The ML-estimated bulk modulus B of In0.1Sc0.9F3 is on the order of 61 gigapascals.
CrPTe3 (room temperature) — ML-estimated thermal conductivity: 1.8 W/m·K
Regarding Mg₃Ho₂SiGe₂, its ML-estimated elastic stiffness c_11 is 146 gigapascals.
The ML-estimated high-frequency dielectric constant of LiB(CaN)4 is roughly 5.4.
The ML-estimated band gap of TaNaN₂ (room temperature) is 2.68 eV.
In contrast, Cu1.95Zn1.045Cd0.055Sn0.96Se4 has an ML-estimated band-gap energy of 1.03 eV.
Cr₉ZrB₃O₂₀ — ML-estimated Poisson's ratio: 0.30
P4/nmm TiTeO? ML-estimated band gap is 0.80 eV.
The room-temperature ML-estimated thermal conductivity λ for Ba₂YCa₂TlO₇ is approximately 1.35 W/(m K).
> what's the room-temperature ML-estimated lattice thermal conductivity of TiSO?
3.38 W/(m K)
Here we consider Si₀.₉₉Ge₀.₀₁, which has an ML-estimated band-gap energy of 1.06 eV.
Keep in mind that the ML-estimated highest Raman-active frequency of NaKF₃ is 370 cm^-1.